Estimated by a model fitted to DFT

Q: What does ML-predicted r²SCAN+rVV10 give for NbTe4(100) on top of TiO2(110) [P42/mnm] (remark: this method failed a lab check: work of separation)?
A: The work of separation is 0.38 J m-2.

Q: What does ML-predicted r²SCAN+rVV10 give for Pd7Se2(001) on top of PdAs2(100)?
A: The work of separation is 2.03 J m-2.

Task: estimate the ML-predicted r²SCAN+rVV10 result for Fd-3m La2Zr2O7(110) on R-3m UO2F2(0001).
Answer: work of separation 0.43 J m-2

Task: estimate the ML-predicted r²SCAN+rVV10 result for Co2MnSi(110) on top of NaInSe2(10-14) (remark: this method failed a lab check: work of separation).
Answer: work of separation 1.21 J m-2

Q: What does ML-predicted r²SCAN+rVV10 give for Fm-3m Rb2TeCl6(111) on Immm Li2PdO2(001)?
A: The work of separation is 0.38 J m-2.

Task: estimate the ML-predicted r²SCAN+rVV10 result for Pt2Si3(10-10) on top of ScPt3(100).
Answer: work of separation 3.54 J m-2

Q: What does ML-predicted r²SCAN+rVV10 give for ScPt3(100) on top of Nb(111)?
A: The work of separation is 4.62 J m-2.

Task: estimate the ML-predicted r²SCAN+rVV10 result for Pt6Si5(001) on top of Nb6C5(11-1).
Answer: work of separation 3.46 J m-2

Q: What does ML-predicted r²SCAN+rVV10 give for Cc Cu2GeS3(010) on Pm-3m LaAlO3(110)?
A: The work of separation is 1.37 J m-2.

Q: What does ML-predicted r²SCAN+rVV10 give for AgMg(110) on Ti-ended Ti3SiC2(0001) (312 MAX structure) (remark: this method has passed no lab check, and failed one on pairs that react)?
A: The work of separation is 3.04 J m-2.

Task: estimate the ML-predicted r²SCAN+rVV10 result for MgAg(111) on top of Fe(110).
Answer: work of separation 2.62 J m-2

Task: estimate the ML-predicted r²SCAN+rVV10 result for Pt(110) on top of LaGaO3(001) (remark: this method failed a lab check: work of separation).
Answer: work of separation 1.91 J m-2

Q: What does ML-predicted r²SCAN+rVV10 give for Ce(111) on top of LaScO3(100) (remark: this method failed a lab check: a work of adhesion's change between two substrates)?
A: The work of separation is 1.72 J m-2.

Task: estimate the ML-predicted r²SCAN+rVV10 result for Au(001) on LiNbO3(11−20) (lithium niobate structure) (remark: this method failed a lab check: a work of adhesion's change between two substrates).
Answer: work of separation 0.67 J m-2

Task: estimate the ML-predicted r²SCAN+rVV10 result for TaSi2(0001) on top of LaRh(010).
Answer: work of separation 2.67 J m-2

Q: What does ML-predicted r²SCAN+rVV10 give for Ni2Si(001) on top of TbHg(100)?
A: The work of separation is 3.7 J m-2.

Task: estimate the ML-predicted r²SCAN+rVV10 result for R-3m PtCoO2(01-12) on F-43m GaN(111)B (remark: this method failed a lab check: work of separation).
Answer: work of separation 1.99 J m-2

Task: estimate the ML-predicted r²SCAN+rVV10 result for AlN(11-20) on top of SrCaSi(001).
Answer: work of separation 1.09 J m-2

Q: What does ML-predicted r²SCAN+rVV10 give for ZrSi(010) on top of Na3AgO2(001) (remark: this method failed a lab check: work of separation)?
A: The work of separation is 0.55 J m-2.

Task: estimate the ML-predicted r²SCAN+rVV10 result for HfIr3(100) on top of NbSb2(001).
Answer: work of separation 4.57 J m-2

Q: What does ML-predicted r²SCAN+rVV10 give for Rh(001) on top of Ti-terminated Ti2SC(0001) (remark: this method has passed no lab check, and failed one on pairs that react)?
A: The work of separation is 6.17 J m-2.

Task: estimate the ML-predicted r²SCAN+rVV10 result for P4/nmm PbClF(001) on P4/nmm BaZrN2(001).
Answer: work of separation 0.58 J m-2

Q: What does ML-predicted r²SCAN+rVV10 give for SrMg(110) on top of Ba3Nb2O8(0001) (remark: this method failed a lab check: work of separation)?
A: The work of separation is 0.61 J m-2.

Q: What does ML-predicted r²SCAN+rVV10 give for hexagonal ZnS(0001)B on top of NaLuS2(0001)?
A: The work of separation is 0.36 J m-2.